Crystal	Space group	Method	Resistivity at 300 K [μΩ cm]
Mn8ZnGeSi2	Immm	ML-DFT-PBEsol	100